Calculated results with some random noise added

approximate HSE06 predicts that Zn_Sn–Zn_Sn in cassiterite (O2Sn) (remark: the host may rearrange around Zn_Sn–Zn_Sn(+2)) has a pair binding energy ((Zn_Sn–Zn_Sn)^2+ from Zn_Sn^1+ + Zn_Sn^1+, > 0 is attractive) of 0.85 eV.
approximate HSE06 gives N_O–H_i in OZn a pair binding energy ((N_O–H_i)^1+ from N_O^0 + H_i^1+, > 0 is attractive) of -0.05 eV.
approximate HSE06 predicts that Si_Hf–O_i in ferroelectric orthorhombic HfO2 (remark: some electrons of Si_Hf–O_i(-4) may be the host's own) has a pair binding energy ((Si_Hf–O_i)^4- from Si_Hf^2- + O_i^2-, > 0 is attractive) of 0.45 eV.
approximate HSE06 predicts that C_Si–F_C in 4H-CSi (P63mc) has a pair binding energy ((C_Si–F_C)^1- from C_Si^0 + F_C^1-, > 0 is attractive) of 2.36 eV.
approximate HSE06 gives B_Ge–N_Ge in Ge a pair binding energy ((B_Ge–N_Ge)^1- from B_Ge^1- + N_Ge^0, > 0 is attractive) of -0.61 eV.
approximate HSE06 predicts that Sn on Si's site next to interstitial Fe in diamond cubic Si (Fd-3m) has a pair binding energy (neutral defects, > 0 is attractive) of 0.15 eV.
approximate HSE06 gives Be_In–P_In in InP a pair binding energy (EF at the VBM, > 0 is attractive) of 0 eV.
approximate HSE06 gives Al_In–Zr_In in bixbyite In2O3 a pair binding energy ((Al_In–Zr_In)^1+ from Al_In^0 + Zr_In^1+, > 0 is attractive) of 0.06 eV.
approximate HSE06 predicts that S_O–Li_i in monoclinic Ga2O3 (remark: S_O–Li_i(+5) may not be converged; S_O(+4) may not be converged; the host may rearrange around S_O(+4)) has a pair binding energy ((S_O–Li_i)^5+ from S_O^4+ + Li_i^1+, > 0 is attractive) of -1.14 eV.
approximate HSE06 gives P on Si's site next to Si on Hf's site in HfSiO4 (I41/amd) a pair binding energy (neutral defects, > 0 is attractive) of 2.32 eV.
approximate HSE06 predicts that F_O–F_i in GaInO4Zn (P2/m) (an ordered alloy) (remark: F_i can rearrange into a lower defect) has a pair binding energy (EF at midgap, > 0 is attractive) of 0.66 eV.
approximate HSE06 gives La on Hf's site next to Ta on Hf's site in HfZrO4 (Pc) (an ordered alloy) a pair binding energy ((La_Hf–Ta_Hf)^0 from La_Hf^1- + Ta_Hf^1+, > 0 is attractive) of 0.08 eV.